Neural-network predictions for known or invented materials

formula & method & remark & barrier height for holes going from InP to CdS0.375Te0.625 [eV] \\
\hline
InP–CdTe0.625S0.375 heterointerface, (001) orientation, at the in-plane lattice constant of ZnTe & ML-HSE06 + spin-orbit coupling & this method failed a lab check & -0.11 \\